In contrast, Ca3InSb3 [P21/c] has an ML-estimated phononic thermal conductivity of 1.18 W/(m K).